Neural-network predictions for materials that may not exist (not simulated directly).

Task: estimate the ML-r²SCAN+rVV10 result for amorphous HfNaAlON (23.7 at.% Hf, 20.9 at.% Na, 2.8 at.% Al, 33.1 at.% O and 19.4 at.% N) (remark: a learned potential made the glass).
Answer: ρ 6.8 g/cm^3

Q: What does ML-r²SCAN with HSE06 band edges give for HfRh3 on AlN(10-10) (remark: this method failed a lab check)?
A: The Schottky barrier to the conduction band is 3.0 eV.

Q: What does ML-r²SCAN give for an InSiTe(01-15) slab in R-3m, #166?
A: The surface formation energy is 0.5 J m-2.

Q: What does ML-HSE06 with spin–orbit coupling give for Al0.75Ga0.25N/In0.0625Al0.75Ga0.1875N on GaN(10−10) (remark: this method failed a lab check)?
A: The band offset CBM(In0.0625Al0.75Ga0.1875N) − CBM(Al0.75Ga0.25N) is -0.2 eV.

Q: What does ML-r²SCAN give for Zn3Mg2SeO4 in C2/m, #12 (remark: without LO-TO splitting)?
A: The highest phonon wavenumber at q = 0 (without LO–TO splitting) is 582 cm-1.

Task: estimate the ML-HSE06 result for a FeMnBaF7(10-2) slab in P2_1/c, #14 (from the bulk band edges).
Answer: ionisation energy 7.2 eV

Task: estimate the ML-r²SCAN+rVV10 with HSE06 band edges result for P4mm PbTiO3(100) on I4mm BaSrTi2O6(110) [perovskite (100)].
Answer: band offset VBM(PbTiO3) − VBM(BaSrTi2O6) 0.8 eV

Task: estimate the ML-HSE06 with spin–orbit coupling result for Mg0.1875Zn0.8125O/Al0.5625Ga0.4375N on GaN(0001) (remark: this method failed a lab check).
Answer: band offset VBM(Mg0.1875Zn0.8125O) − VBM(Al0.5625Ga0.4375N) 0.3 eV

Q: What does ML-r²SCAN+rVV10 give for a film of tetragonal Sn (110) on orthorhombic perovskite BaPbO3 (121) (remark: this method failed a lab check)?
A: The interface separation energy is 2.3 J m-2.

Q: What does ML-r²SCAN+rVV10 with HSE06 band edges give for hexagonal CaAgAs (10-10) contacted by tetragonal YB4 (001) (remark: this method failed a lab check)?
A: The Schottky barrier to the conduction band is 0.1 eV.

Q: What does ML-r²SCAN give for amorphous Ta58S36Ti6 oxynitride with 35% N (remark: a learned potential made the glass)?
A: The estimated Eg including tail states is 2.2 eV.

Task: estimate the ML-r²SCAN+rVV10 with HSE06 band edges result for tetragonal HgCdTe2 (001) [zincblende (100)] contacted by face-centered cubic Ag (111) (remark: this method failed a lab check).
Answer: Schottky barrier to the conduction band -0.3 eV